# Surrogate-model predictions (not calculations)

I4/mmm In(001) on C2/m Lu2Si2O7(110)
functional: ML-r²SCAN+rVV10
remark: this method failed a lab check
work of separation: 0.47 J/m²

Te2MgSeO6 (I4/m)
functional: ML-DFT-HSE06
electronic permittivity: 4.33

Rb₂MoF₆ (No. 166)
functional: ML-r²SCAN+U+rVV10
mean electron effective mass: 23.1 electron masses

Cd₀.₂₅Mg₀.₇₅S₀.₆₂₅Se₀.₃₇₅/ZnSe heterostructure, coherently strained to (001)-oriented InP
functional: ML-HSE06 + spin-orbit coupling
remark: this method failed a lab check
hole barrier from the first layer into the second: -1.00 eV